compound	space group	functional	static dielectric constant ε0
Ca3CdO4	Pm-3m	ML-r2SCANh	15.3